the interface between crystalline Cd and a-HfO2 was studied in ML-r2SCAN (remark: a learned potential made the glass), where its unrelaxed work of separation equals 0.39 J/m².
the interface between crystalline HfMgN2 and a-ZrO2 was studied in ML-r2SCAN (remark: a learned potential made the glass), where its unrelaxed work of separation equals 2.52 J/m².
Within ML-r2SCAN, Ta3Ga on amorphous Al2O3 (remark: a learned potential made the glass) is found to have a unrelaxed work of separation of 1.70 J/m².
the interface between crystalline Ru3Ti and a-Al2O3, with 4.5 O/nm² at the interface was studied in ML-r2SCAN (remark: a learned potential made the glass), where its unrelaxed work of separation equals 2.49 J/m².
Cu3Mg on amorphous Al2O3 with 2 O/nm² between them was studied in ML-r2SCAN (remark: a learned potential made the glass), where its unrelaxed work of separation equals 2.38 J/m².
the interface between crystalline CoRu and a-ZrO2 was studied in ML-r2SCAN (remark: a learned potential made the glass), where its unrelaxed work of separation equals 1.79 J/m².
the interface between Ta3W and a-Al2O3 was studied in ML-r2SCAN (remark: a learned potential made the glass), where its unrelaxed work of separation equals 3.08 J/m².
the interface between crystalline Ta3HfC4 and a-ZrO2, with 7 O/nm² at the interface was studied in ML-r2SCAN (remark: a learned potential made the glass), where its unrelaxed work of separation equals 2.94 J/m².